Q: What does ML-DFT-r2SCAN give for Eu2Si4O11 (C2/c, No. 15)?
A: The effective mass (holes) is 12.6 m_0.

Q: What does ML-DD-RSH-CAM give for Tm incorporated on the W sublattice in MoWO6 (Amm2, No. 38) (remark: further charges may be stable; 4f levels left out)?
A: The (1+/0) donor level above the valence band is 1.20 eV.

Task: estimate the ML-DFT-r2SCAN result for Ba7CrGe2Pt (P2, No. 3).
Answer: free-carrier plasma frequency 1.01 eV

Q: What does ML-r2SCAN with HSE06 band edges give for the interface between Nb3Ga2 and SiGe(001) (remark: this method failed a lab check)?
A: The Ec − EF at the interface is 0.53 eV.

Q: What does ML-HSEsol give for CaTiInOHSe3 (P-3m1, No. 164)?
A: The E_form is -1.48 eV/atom.

Task: estimate the ML-DFT-r2SCAN result for a (311)-oriented surface of YbBa2SeO6 (Fm-3m, No. 225).
Answer: VBM depth below vacuum 3.37 eV

Q: What does ML-DFT-HSE06 give for Cr on Mg's site in MgSe (Fm-3m) (remark: further charges may be stable)?
A: The (1+/0) donor level above the valence band is 0.84 eV.

Q: What does ML-r2SCAN+rVV10 give for a (101)-oriented surface of K3CsH4 (I4/mmm, No. 139)?
A: The VBM depth below vacuum is 3.46 eV.

Task: estimate the ML-r2SCAN+rVV10 with HSE06 band edges result for Ag(111) on a MgWO4(010) substrate.
Answer: Ec − EF at the interface 0.97 eV

Q: What does ML-DFT-r2SCAN give for HfNi2GeO6 (P42/mcm, No. 132)?
A: The estimated bandgap energy is 1.89 eV.

Q: What does ML-DFT-r2SCAN give for the Ag_Ir–Ir_Ag double antisite in Pd3Ag2Ir (Cmmm, No. 65) (charge: 0)?
A: The site-exchange energy for two neighboring atoms is -0.12 eV.

Q: What does ML-r2SCAN+rVV10 give for the (150) surface of CsAgZrO3 (Cmcm)?
A: The specific surface energy is 0.71 J m⁻².

Q: What does ML-r2SCAN+rVV10 give for Y2Zn2Se5 (P42/nmc) (remark: without LO-TO splitting)?
A: The ω_max(Γ) is 264 1/cm.

Task: estimate the ML-r2SCAN with HSE06 band edges result for Sb incorporated on the Ge sublattice in MgSr2Ge2O7 (P-421m, No. 113) (in the growth that favours it most) (remark: further charges may be stable).
Answer: defect formation energy E^f for a mid-gap Fermi level 0.91 eV

Task: estimate the ML-DFT-r2SCAN result for a (001)-oriented surface of Sr8O9 (Immm, No. 71) (from the bulk band edges).
Answer: VBM depth below vacuum 3.54 eV

Task: estimate the ML-DFT-r2SCAN result for the interface between Ti5Ge3 and InGaAs2(001).
Answer: interfacial energy σ 0.27 J m⁻²